Surrogate-model predictions

Formula & Symmetry & System & Functional & Result \\
\hline
c-Si & - & complex of interstitial Fe and interstitial F & ML-estimated HSE06 & binding energy (positive if they attract) (F_i(+1) + Fe_i(+1) → F_i–Fe_i(+2)) -0.18 eV \\
o-HfO$_2$ & Pca2$_1$ & complex of a Hf monovacancy and a substitutional Lu impurity at the Hf site & ML-HSE06 & binding energy (positive if they attract) (Lu_Hf(-1) + v_Hf(-4) → Lu_Hf–v_Hf(-5)) -0.48 eV \\